At the ML-r2SCAN+rVV10 level, Zr<sub>2</sub>SiN<sub>4</sub> in No. 227 shows a bulk modulus of 241 GPa. According to ML-r²SCAN, Ag2ScAlS4 in P2_1, no. 4 (remark: without LO-TO splitting) has a highest zone-center phonon of 446 cm-1. At the ML-r²SCAN level, Ba<sub>3</sub>CdSi<sub>2</sub>O<sub>8</sub> in No. 164 shows a hole mass of 3.7 m_e. According to ML-r2SCAN0, Na<sub>2</sub>ZnOF<sub>2</sub> in No. 4 has a static dielectric constant of 5.76. According to ML-r²SCAN, ScZrSn<sub>2</sub> intermetallic in No. 13 has a formation energy of -0.60 eV/atom. At the ML-r²SCAN level, La<sub>4</sub>Ga<sub>3</sub>Cu<sub>8</sub>Ge (lanthanum gallium copper germanide) in No. 156 shows a bulk modulus of 80 GPa. According to ML-HSE06, Ca<sub>2</sub>FeTeO<sub>6</sub> in No. 2 has an electronic permittivity of 3.74. At the ML-r2SCAN with HSE06 band edges level, Si(111) contacted by TiPt<sub>3</sub>, with interfacial Se (remark: this method failed a lab check) shows an electron barrier of 0.50 eV. According to ML-r²SCAN, a pair of Ir_Si and Si_Ir antisite defects in YIrSi<sub>3</sub> (yttrium iridium silicide) in No. 107 (charge: 0) has an energy to exchange two nearby atoms of 1.56 eV. At the ML-r²SCAN level, a (001) slab of K<sub>8</sub>Ag<sub>8</sub>Bi<sub>7</sub>ScF<sub>40</sub> in No. 2 shows a surface energy of 0.30 J/m2. At the ML-r²SCAN level, Co6Ag16Pd3Au8 in C2/m shows a plasma frequency of 4.72 eV. At the ML-r²SCAN level, ordered Na<sub>0.5</sub>Li<sub>0.5</sub>Mg<sub>0.5</sub>Zn<sub>0.5</sub>F<sub>3</sub> in No. 194 (300 K) shows an isotopically pure lattice thermal conductivity of 3.13 W/(m K). At the ML-r2SCAN+rVV10 level, a film of Pd(111) on TaN-terminated ε-Fe2N-type Ta<sub>2</sub>N(10−11) (remark: this method failed a lab check) shows a work of separation of 3.52 J/m². At the ML-r2SCAN with hybrid band edges level, amorphous Ca0.8Ga0.2O1.1 on monolayer WSe2 (remark: a learned potential made the glass; this method failed a lab check) shows an electron barrier of 2.34 eV. According to ML-r2SCAN+rVV10, TlAgHfS<sub>3</sub> (thallium silver hafnium sulfide) in No. 63 (temperature: 300) has a mean lattice thermal conductivity with one isotope of each element at 300 K by the Boltzmann equation in r2SCAN of 1.04 W/(m K). At the ML-r²SCAN level, a (010) slab of Fe<sub>2</sub>Pd<sub>6</sub>Ag intermetallic in No. 12 shows a surface energy of 1.58 J/m2. According to ML-r²SCAN, KCdCl<sub>3</sub> (potassium cadmium trichloride) in No. 62 has a hole mass of 3.7 m_e. According to ML-r²SCAN, Au<sub>3</sub>Zr/a-HfO<sub>2</sub> (remark: a learned potential made the glass) has a unrelaxed work of separation of 2.10 J/m². At the ML-r2SCAN+rVV10 level, non-crystalline Al–Te–Se (50 at.% Al, 21 at.% Te and 29 at.% Se) (remark: a learned potential made the glass) shows a formation energy of -0.56 eV/atom. At the ML-HSE06 level, Ta on Zn's site in ZnSiAs2 in I-42d (remark: further charges may be stable) shows a transition level above valence band (0/-1) of 1.61 eV. According to ML-r²SCAN, Sc<sub>22</sub>Cd<sub>14</sub>Zn<sub>8</sub>S<sub>9</sub> (scandium cadmium zinc sulfide) in No. 115 has a bulk modulus of 77 GPa. According to ML-r²SCAN, Sr<sub>3</sub>Cd<sub>2</sub>O<sub>5</sub> (strontium cadmium oxide) in No. 12 has a hole mass of 1.99 m_e. According to ML-r2SCAN+rVV10, MnCuAsI in No. 8 has a predicted band gap of 0.10 eV. At the ML-r2SCAN+rVV10 level, Cs16Sr8BeHg7Sb16 in Pmc21 shows a shear modulus of 11.3 GPa.